Estimates from a network trained on simulations for real and hypothetical materials (not calculations).

1. LiPd(10-10)/Bi₂TeO₆(010) contact: ML-r2SCAN+rVV10 with HSE06 band edges (remark: this method failed a lab check) E_c − E_F at the interface 0.26 eV
2. δ-NbN(100)/ZnSnSb₂(110) contact, lattice match 3: ML-r2SCAN+rVV10 with HSE06 band edges (remark: this method failed a lab check) E_c − E_F at the interface 0.53 eV
3. Pm-3m ScPt(110) on Fm-3m MgO(100): ML-r2SCAN+rVV10 with HSE06 band edges (remark: this method failed a lab check) E_c − E_F at the interface 2.49 eV
4. I41md TaAs(001) on Pnma GeS(100): ML-r2SCAN+rVV10 with HSE06 band edges (remark: this method failed a lab check) E_c − E_F at the interface 0.60 eV
5. FePd(100)/CuAlSe₂(110) contact: ML-r2SCAN+rVV10 with HSE06 band edges (remark: this method failed a lab check) E_c − E_F at the interface 1.05 eV
6. P63/mmc La(0001) on P-3m1 Ba5Ta4O15(0001): ML-r2SCAN+rVV10 with HSE06 band edges (remark: this method failed a lab check) E_c − E_F at the interface 0.48 eV
7. Zr₂InN(0001)/trigonal La₂O₃(0001) contact: ML-r2SCAN+rVV10 with HSE06 band edges (remark: this method failed a lab check) E_c − E_F at the interface 0.87 eV
8. Co₂FeAl(100)/Ba₃In₂O₆(001) contact: ML-r2SCAN+rVV10 with HSE06 band edges (remark: this method failed a lab check) E_c − E_F at the interface -0.33 eV
9. PdSi(101)/CrN(100) contact: ML-r2SCAN+rVV10 with HSE06 band edges (remark: this method failed a lab check) E_c − E_F at the interface 0.45 eV
10. Fm-3m Ir(100) on Ia-3 In2O3(100), fit 2: ML-r2SCAN+rVV10 with HSE06 band edges (remark: this method failed a lab check) E_c − E_F at the interface 0.10 eV
11. Hf(10-10)/RbCl(100) contact: ML-r2SCAN+rVV10 with HSE06 band edges (remark: this method failed a lab check) E_c − E_F at the interface 0.99 eV
12. CoSi₂(110)/Ca₃SiO(001) contact: ML-r2SCAN+rVV10 with HSE06 band edges (remark: this method failed a lab check) E_c − E_F at the interface 0.79 eV